# Properties predicted by machine learning for real and hypothetical materials

ML-r2SCAN gives RaAgScSe3 (P21/m) a hole Fröhlich coupling constant of 1.71.
ML-r2SCAN+rVV10 and r2SCAN gives AgLaS4Sn (Imma, orthorhombic) a hole Fröhlich coupling constant of 1.39.
ML-r2SCAN+rVV10 and r2SCAN gives Ga2HgSeTe3 (P1, triclinic) a hole Fröhlich coupling constant of 0.56.
ML-r2SCAN+rVV10 and r2SCAN predicts that BaAg2SnSe4 (I222) has a hole Fröhlich coupling constant of 1.08.
ML-r2SCAN gives In3NdS6 (P21/m, monoclinic) a hole Fröhlich coupling constant of 1.94.
ML-r2SCAN predicts that Ca3Hf4O12Zn (P4/mmm, tetragonal) has a hole Fröhlich coupling constant of 3.8.
ML-r2SCAN+rVV10 and r2SCAN gives KCuThSe3 (Cmcm) a hole Fröhlich coupling constant of 2.69.
ML-r2SCAN+rVV10 and r2SCAN gives IKO6P4 (P6/mmm, hexagonal) a hole Fröhlich coupling constant of 3.3.
ML-r2SCAN+rVV10 and r2SCAN predicts that SSeTe2Zn4 (I-42m, tetragonal) has a hole Fröhlich coupling constant of 0.63.
ML-r2SCAN+rVV10 and r2SCAN predicts that Ag2Se4SnSr (I222, orthorhombic) has a hole Fröhlich coupling constant of 1.11.
ML-r2SCAN gives MgP4Si2Sr (I-4, tetragonal) a hole Fröhlich coupling constant of 0.67.
ML-r2SCAN predicts that CaCd2GeMg4S6Se2 (P-1, triclinic) has a hole Fröhlich coupling constant of 2.96.